Rough figures, taken from calculations and perturbed at random

With approximate HSE06, we obtain for interstitial H as a nearest neighbour of As occupying one Si site in SiGe, ordered as zinc blende (the real alloy is random) (remark: As_Si–H_i(0) can rearrange into a lower defect; As_Si–H_i can rearrange into a lower defect) a pair binding energy (As_Si(+1) + H_i(-1) → As_Si–H_i(0)) of 0.53 eV. Calculations on the V_N defect immediately neighbouring one B atom in place of a host Al atom in 2H-AlN with approximate HSE06 (remark: B_Al–v_N can rearrange into a lower defect) yield a E(+3/+2) − E_VBM of 1.27 eV. With approximate HSE06, we obtain for the Si_Ga-Sn_Ga complex in crystalline InGaZnO4, with Ga and Zn ordered in rows (remark: at or just beyond a band edge in HSE06) a +2/0 thermodynamic level below the CBM of -0.51 eV. Calculations on Ti on Hf's site next to a vacancy of Hf in hafnon, HfSiO4 with approximate HSE06 yield a binding energy for all-neutral constituents of 0.44 eV. With approximate HSE06, we obtain for Cl in place of one S atom next to a Mo_W substitution in bulk 2H-WS2 a position of the +1/0 level above the VBM of 0.79 eV. Calculations on C on O's site next to a vacancy of O in β-Ga2O3 [C2/m] with approximate HSE06 yield a binding energy in the neutral charge state of 0.38 eV. With approximate HSE06, we obtain for C substituting for O with the Ge-on-Al substitution as its nearest neighbour in sapphire (Al2O3) a defect-pair binding energy for C_O(0) + Ge_Al(+1) → C_O–Ge_Al(+1) of 0.64 eV. With approximate HSE06, we obtain for vacancy-mediated O_F (V_F partner) in charge state 0 in YF3 (orthorhombic) a rate-limiting migration barrier (in all three dimensions) of 0.59 eV. Calculations on Hf migration by the interstitial mechanism in MoS2 [P63/mmc] (bulk 2H, charge 0) with approximate r2SCAN (remark: In r2SCAN a form with the displaced host atom further from the guest, or the host further rearranged, lies up to 0.3 eV below the lowest compact form; If the spin changes on the way, to 2 unpaired electrons, the barrier in r2SCAN could be as low as 1.14 eV) yield an activation energy for migration (within the (0 0 1) plane) of 1.86 eV. Calculations on C on the O site next to an extra, interstitial F atom in monoclinic HfO2 [P21/c] with approximate HSE06 (remark: the host may rearrange around C_O–F_i(-1); C_O–F_i can rearrange into a lower defect) yield a -1/-3 level relative to the VBM of 3.61 eV. Calculations on the nearest-neighbour configuration of substitutional Al on the Si site and B occupying one C site in 3C-SiC with approximate HSE06 yield a defect-pair binding energy for Al_Si(-1) + B_C(-1) → Al_Si–B_C(-2) of -1.08 eV. Calculations on N substituting for O next to N in place of one O atom in bixbyite Sc2O3 with approximate HSE06 yield a ε(+1/-2) measured down from the conduction band edge of 2.83 eV. Calculations on the first-neighbour pair formed by Al occupying one Hf site and La at a site normally held by Hf in Hf0.5Zr0.5O2 in hafnia's polar orthorhombic form, with Hf and Zr in alternate (001) planes with approximate HSE06 (remark: the host may rearrange around Al_Hf–La_Hf(0)) yield a transition level above valence band (0/-2) of 1.68 eV. Calculations on Al substituting for C next to As substituting for C in diamond with approximate HSE06 yield a pair binding energy at total charge +2 of 0.68 eV. With approximate r2SCAN, we obtain for Ge_int in the +2 charge state in silicon (remark: In r2SCAN, at the highest saddle, a mostly empty level lies below the host's valence edge, so the defect may not quite hold this charge there) a hopping barrier for long-range diffusion (in all three dimensions) of 1.89 eV. Calculations on Li at a Mg site next to a Sc_Mg substitution in B1 MgO with approximate HSE06 yield a complex binding energy with E_F at mid-gap of 0.71 eV. With approximate r2SCAN, we obtain for interstitially diffusing S [+2] in bixbyite In2O3 a migration energy (in all three dimensions) of 1.81 eV. With approximate r2SCAN, we obtain for Fe_int, q = +2 in GeO2 (rutile) (remark: At the highest saddle the closed shell isn't the lowest electronic state; If the spin changes on the way, to 4 unpaired electrons, the barrier in r2SCAN could be as low as 0.62 eV; If the spin changes on the way, to 2 unpaired electrons, the barrier in r2SCAN in the smaller cell could be as low as 1.18 eV) a kinetic barrier to long-range diffusion (along [0 0 1]) of 2.5 eV. Calculations on Mg(Zn) diffusing via V(Zn), q = -2 in zinc-blende ZnS with approximate r2SCAN yield a migration barrier (in all three dimensions) of 0.78 eV. With approximate HSE06, we obtain for Al substituting for Si in the first coordination shell of the H_i defect in α-quartz SiO2 a +1/0 level, VBM-referenced of -0.27 eV. With approximate HSE06, we obtain for a nearest-neighbor pair of F on the O site and substitutional Ca on the Y sublattice in cubic Y2O3 [Ia-3] a location of ε(+1/0) above the valence band edge of 0.46 eV. With approximate HSE06, we obtain for Zr atom at an interstitial site [+4] in Y3Al5O12 (garnet) (remark: In r2SCAN a form with the displaced host atom further from the guest, or the host further rearranged, lies up to 0.2 eV below the lowest compact form) an energy barrier for diffusion (excluding formation) (in all three dimensions) of 2.37 eV. Calculations on substitutional phosphorus on the indium sublattice next to a V_In vacancy in zinc-blende InP [F-43m] with approximate HSE06 (remark: P_In–v_In can rearrange into a lower defect; v_In(0) can rearrange into a lower defect; the host may rearrange around v_In(0); v_In can rearrange into a lower defect) yield a binding energy (positive if they attract) (between neutral defects) of 1.98 eV. With approximate HSE06, we obtain for Si on Sb's site next to a vacancy of Ga in zinc-blende GaSb (remark: Si_Sb–v_Ga can rearrange into a lower defect) a -1/-2 level relative to the VBM of -0.17 eV. With approximate HSE06, we obtain for the As_Te substitutional defect and the Ag-on-Cd substitution on neighbouring sites in zinc-blende CdTe (remark: the host may rearrange around Ag_Cd–As_Te(0)) a location of ε(0/-1) above the valence band edge of 0.93 eV. Calculations on the nearest-neighbour pair of the O vacancy and a single O vacancy in wurtzite BeO with approximate HSE06 yield a binding energy (positive if they attract) (between neutral defects) of -0.14 eV. With approximate HSE06, we obtain for an extra, interstitial Li atom beside Al substituting for Ge in germanium a binding energy of the complex formed via Al_Ge(-1) + Li_i(+1) → Al_Ge–Li_i(0) of 0.23 eV. Calculations on the +3 state of interstitially diffusing Mn in rutile TiO2 (unpaired electrons: 4) with approximate HSE06 yield an activation energy for migration (along [0 0 1]) of 0.12 eV. Calculations on a missing Se atom beside a Ta atom occupying a W site in 2H-WSe2 with approximate HSE06 yield a binding energy in the neutral charge state of 0.2 eV. Calculations on interstitially diffusing Pt, q = 0 in cuprite Cu2O with approximate r2SCAN (remark: The lowest form's or the saddle's largest moves, in the smaller cell and then in HSE06, add up to over 0.8 Å, so HSE06's value is less sure) yield a migration energy (in all three dimensions) of 0.54 eV. With approximate r2SCAN, we obtain for Ca_Y with a neighbouring V_Y, q = -4 in YOF [R-3m] (rhombohedral) (remark: The guest and the vacancy have formal charges of one sign, so they may repel, and be kept together only by the definition) a rate-limiting migration barrier (within the (0 0 1) plane) of 2.73 eV. Calculations on a N_O substitution beside La in place of one Zr atom in zircon, ZrSiO4 with approximate HSE06 yield a pair binding energy at total charge -2 of -0.55 eV.